formula & space group & method & figure of merit ρλ along the optimal transport axis [×10⁻¹⁶ Ω m²] \\
\hline
Ba2Au6AlGe & Immm & ML-DFT (r2SCAN) & 19 \\